At the ML-DFT (r2SCAN) level, SnNi3In2Th3 in P6_322 shows a ΔHf of -0.54 eV/atom.